Estimates, from a fitted model

Columns: ML-estimated enthalpy of formation [eV/atom]; ML-estimated volume per atom [Å³]
U2GeH4O10: -2.24, 12.77
Pd2U3Se3S19: -0.68, 24.5
thorium ditelluride: -1.40, 30.8
ThZrSe4: -1.71, 25.4
CaUO4: -3.44, 13.30
americium(III) bromide: -2.00, 29.6
PaH2: -0.41, 11.53
UBSbO6: -2.57, 14.60
Si3Th: -0.49, 18.57
SnU2H4O10: -2.22, 12.60
UCrO6: -2.44, 16.47
TiThO4 (I4_1/amd): -3.72, 13.73